# Surrogate-model predictions for known or invented materials

| crystal | space group | functional | result |
|---|---|---|---|
| Ca4NbV4MoW8 | I4/mmm | ML-r2SCAN | predicted band gap 0.00 eV |
| monoclinic In5Sb3Se3(112) slab | Cm, No. 8 | ML-r²SCAN+rVV10 | surface energy 0.50 J/m2 |